Surrogate-model predictions

[surrogate r2SCAN+rVV10] Nb3Sn (100)/HoTe (100) interface: work of separation = 1.9 J/m^2
[surrogate r2SCAN+rVV10] F-43m AlAs(111)B on R-3m MgAl2Se4(0001): work of separation = 0.4 J/m^2
[surrogate r2SCAN+rVV10] CuAl (11-2)/TiRe (110) interface: work of separation = 4.2 J/m^2
[surrogate r2SCAN+rVV10] MgAg (100)/RuAl2 (001) interface (remark: this method failed a lab check: work of separation): work of separation = 2.3 J/m^2
[surrogate r2SCAN+rVV10] As (0001)/TaB2 (0001) interface: work of separation = 2.2 J/m^2
[surrogate r2SCAN+rVV10] R-3m MgAl2Se4(0001) on Fm-3m SrTe(100): work of separation = 0.2 J/m^2
[surrogate r2SCAN+rVV10] Ru (0001) on a NaTaO3 (010) substrate (remark: this method failed a lab check: a work of adhesion's change between two substrates): work of separation = 0.9 J/m^2
[surrogate r2SCAN+rVV10] Zr3Te (100)/SrNb4O6 (001) interface: work of separation = 2.2 J/m^2
[surrogate r2SCAN+rVV10] Ti5Se4 (100)/Rh (111) interface: work of separation = 2.4 J/m^2
[surrogate r2SCAN+rVV10] Ca3BN3 (110)/NaBiO3 (0001) interface: work of separation = 1.3 J/m^2
[surrogate r2SCAN+rVV10] MgAl2Se4 (0001)/YNbO4 (22-1) interface: work of separation = 0.4 J/m^2
[surrogate r2SCAN+rVV10] AlB2 (10-12)/Pd4S (100) interface: work of separation = 4.1 J/m^2